Within ML-r²SCAN+rVV10 with HSE06 band edges, P6₃/mmc PtSn(10-10) on an I4/mmm CaO₂(001) substrate (remark: this method failed a lab check) is found to have an Ec − EF at the interface of 3.10 eV.
Within ML-r²SCAN+rVV10 with HSE06 band edges, Immm V₃B₄(001) on a Fm-3m CaF₂(111) substrate (remark: this method failed a lab check) is found to have an Ec − EF at the interface of 2.05 eV.
P21/c MoO2(010) on Ibam Ba2ZnAs2(010) was studied in ML-r²SCAN+rVV10 with HSE06 band edges (remark: this method failed a lab check), where its Ec − EF at the interface equals 0.95 eV.
Within ML-r²SCAN+rVV10 with HSE06 band edges, Pm-3m CoGa(110) on a C2/c BeP₂(11-1) substrate (remark: this method failed a lab check) is found to have an Ec − EF at the interface of 0.75 eV.
Within ML-r²SCAN+rVV10 with HSE06 band edges, Fm-3m ScB₁₂(100) on a Fd-3m Y₂Ti₂O₇(100) substrate (remark: this method failed a lab check) is found to have an Ec − EF at the interface of 0.66 eV.
I41md NbP(101) on P4/nmm LaSF(001) was studied in ML-r²SCAN+rVV10 with HSE06 band edges (remark: this method failed a lab check), where its Ec − EF at the interface equals -0.09 eV.
Within ML-r²SCAN+rVV10 with HSE06 band edges, P4/mbm V₃B₂(110) on a Fm-3m Mg₂Si(110) substrate (remark: this method failed a lab check) is found to have an Ec − EF at the interface of 0.03 eV.
Fm-3m LaMg₃(111) on a Pnma Ca₂Ge(001) substrate was studied in ML-r²SCAN+rVV10 with HSE06 band edges (remark: this method failed a lab check), where its Ec − EF at the interface equals 0.44 eV.
Within ML-r²SCAN+rVV10 with HSE06 band edges, Fm-3m LaBi(100) on a R-3 CaPdF₆(01-12) substrate (remark: this method failed a lab check) is found to have an Ec − EF at the interface of 0.76 eV.
Fm-3m HoAs(100) on a F-43m ZnSe(110) substrate was studied in ML-r²SCAN+rVV10 with HSE06 band edges (remark: this method failed a lab check; 4f levels left out), where its Ec − EF at the interface equals 0.90 eV.
Within ML-r²SCAN+rVV10 with HSE06 band edges, P42/n Nb3Si(100) on C2/m Y2Si2O7(110), fit 2 (remark: this method failed a lab check) is found to have an Ec − EF at the interface of 1.76 eV.
Fm-3m Ni(111) on a Fm-3m SrO(100) substrate was studied in ML-r²SCAN+rVV10 with HSE06 band edges (remark: this method failed a lab check), where its Ec − EF at the interface equals 2.09 eV.
P6₃/mmc Zr₂InN(0001) on a P2/c GdTaO₄(001) substrate, lattice match 3 was studied in ML-r²SCAN+rVV10 with HSE06 band edges (remark: this method failed a lab check; 4f levels left out), where its Ec − EF at the interface equals 1.13 eV.
Fm-3m Ca(111) on Pna21 ZnSiN2(010) was studied in ML-r²SCAN+rVV10 with HSE06 band edges (remark: this method failed a lab check), where its Ec − EF at the interface equals 2.32 eV.
Within ML-r²SCAN+rVV10 with HSE06 band edges, Fm-3m Ag(111) on a Cmcm La₃TaO₇(110) substrate (remark: this method failed a lab check) is found to have an Ec − EF at the interface of 2.46 eV.
Within ML-r²SCAN+rVV10 with HSE06 band edges, P6₃/mmc Hf(0001) on a P6₃/mmc WS₂(0001) substrate (remark: this method failed a lab check) is found to have an Ec − EF at the interface of 0.69 eV.